NaLi2VS4 (I-42m), S on Na's site, in the growth that favours it most by ML-r²SCAN with HSE06 band edges (remark: further charges may be stable) -> defect formation energy E^f for a mid-gap Fermi level 1.38 eV
Pb3Sn on amorphous HfO2 by ML-r²SCAN (remark: a learned potential made the glass) -> rigid work of separation 0.28 J/m²
largely disordered Pt<sub>3</sub>La/a-Al<sub>2</sub>O<sub>3</sub> gate stack, with 2 interfacial O atoms per nm² by ML-r²SCAN (remark: a learned potential made the glass; this method failed a lab check) -> gate electrode EWF 4.40 eV
a-Al<sub>0.6</sub>Y<sub>0.4</sub>O<sub>1.29</sub>N<sub>0.14</sub>/4H-SiC insulator-semiconductor interface by ML-r²SCAN with hybrid band edges (remark: a learned potential made the glass; this method failed a lab check) -> conduction band offset (Al<sub>0.6</sub>Y<sub>0.4</sub>O<sub>1.29</sub>N<sub>0.14</sub> minus 4H-SiC) 0.67 eV
ScSe deposited on O-terminated diamond(110) by ML-r²SCAN -> interface energy -4.20 J/m²
C15Na15ClO6 (P21) by ML-r²SCAN+rVV10 -> hole effective mass 9.1 m₀
Pd<sub>2</sub>B deposited on O-terminated diamond(110) by ML-r²SCAN with HSE06 band edges (remark: this method failed a lab check) -> Schottky barrier to the conduction band 3.24 eV
calcium gallium sulfide CaGa<sub>2</sub>S<sub>4</sub> (Cccm), (011) facet, from the bulk band edges by ML-r²SCAN -> VBM depth below vacuum 6.79 eV